1. Cu2 In2 Mg1 S5 (Cm): ML-DFT-HSE06 electronic polarizability volume 32.8 Å³ per formula unit
2. B6 Ba7 O18 Ti1 (R-3): ML-DFT-HSE06 electronic polarizability volume 48.4 Å³ per formula unit
3. H7 K3 O12 P4 (P-1): ML-DFT-HSE06 electronic polarizability volume 22.1 Å³ per formula unit
4. Lu2V2O7 (Fd-3m): ML-DFT-HSE06 electronic polarizability volume 17.4 Å³ per formula unit
5. Ag1 Bi1 Te2 (I-42d): ML-DFT-HSE06 electronic polarizability volume 26.3 Å³ per formula unit
6. Cd1 K2 Si1 (Cmcm): ML-DFT-r2SCAN electronic polarizability volume 23.1 Å³ per formula unit
7. F2 K2 O5 P2 (C2/c): ML-DFT-r2SCAN electronic polarizability volume 10.9 Å³ per formula unit
8. O6 Sb1 Sc1 Sr2 (P-1): ML-DFT-HSE06 electronic polarizability volume 14.5 Å³ per formula unit
9. Cr2 F8 Mn1 Zn1 (C2/m): ML-DFT-HSE06 electronic polarizability volume 12.2 Å³ per formula unit
10. Cl4 Cs2 Pb1 (Pbam): ML-DFT-HSE06 electronic polarizability volume 22.2 Å³ per formula unit
11. Nb1 O32 Zr15 (I222): ML-DFT-HSE06 electronic polarizability volume 66.0 Å³ per formula unit
12. Li1 Mg1 P1 (P-43m): ML-r2SCAN and r2SCAN+rVV10 electronic polarizability volume 8.0 Å³ per formula unit
13. Cl6 Cr1 In1 V1 (P312): ML-r2SCAN+U+rVV10 and HSE06 electronic polarizability volume 27.8 Å³ per formula unit
14. Sr3MoO6 (R-3): ML-DFT-r2SCAN electronic polarizability volume 18.4 Å³ per formula unit
15. As4 Ca3 Ga2 (Pnnm): ML-DFT-r2SCAN electronic polarizability volume 38.5 Å³ per formula unit
16. Hf3 Mn2 S8 (C2/m): ML-r2SCAN and r2SCAN+rVV10 electronic polarizability volume 44.1 Å³ per formula unit